Estimates, from a fitted model

For each compound: ML-estimated direct band gap [eV]; ML-estimated bulk modulus [GPa]; ML-estimated volume per atom [Å³]; ML-estimated melting point [K]
ScSiAg3S5 = 2.59, 60, 20.4, 1228
Nb0.02Ta1.98O5 = 4.07, 158, 12.66, 1993
triclinic iron bismuth bromide FeBiBr6 [No. 2] = 1.64, 13.9, 31.5, 594
ordered AgGaTe0.5S1.5 = 2.05, 57, 23.2, 1129
titanium silver selenide TiAg4Se4 = 1.54, 40.4, 23.6, 1002
barium beryllium arsenide BaBe2As2 = 1.22, 62, 20.0, 1829
neodymium cobalt molybdenum nitride NdCo3MoN6 = 1.50, 143, 11.91, 1564
KSmGe2Se6 = 2.23, 25.9, 27.7, 1041
strontium iron tungsten nitride Sr11FeW3N14 = 1.56, 86, 17.24, 1693
KMoAs2Se8 = 1.40, 18.3, 27.2, 768
P8O9 = 5.52, 13.7, 15.93, 571
Te0.75W0.25O2 = 3.20, 49.3, 14.25, 1081
K6Ge2Se7 = 2.75, 17.4, 32.1, 967
Zn2Os4O15 = 1.06, 50, 14.78, 937
TlBi3P2O8 = 3.47, 56, 15.66, 1089
CaLaClO2 = 5.94, 77, 18.36, 1950
barium bismuth iron oxide Ba2BiFeO6 = 1.22, 138, 14.17, 1730
Cs2AgBiI1.84Br4.16 [Fm-3m] = 2.39, 21.8, 38.3, 815
La1.57Bi0.43S3 [C2/m] = 1.89, 66, 24.9, 1700
barium erbium copper selenide BaErCuSe3 = 2.17, 51, 25.3, 1556
BaErAgMo2Se7 = 1.09, 49.4, 24.0, 1369
Ga0.2Cu2Ge0.8Se3 = 1.03, 53, 21.7, 1017
GdLa2ClO4 = 5.50, 92, 17.65, 2201
AsCuO3 = 2.12, 33.6, 13.26, 920